Machine-learning estimates, not calculations

- orthorhombic NiB(010) on top of orthorhombic SnWO₄(010): ML-predicted r2SCAN+rVV10 (remark: this method failed a lab check: work of separation) ideal work of separation 0.66 J/m²
- Cmce Bi2TeO6(010) on I-4 Cu2ZnSnS4(001): ML-predicted r2SCAN+rVV10 ideal work of separation 1.08 J/m²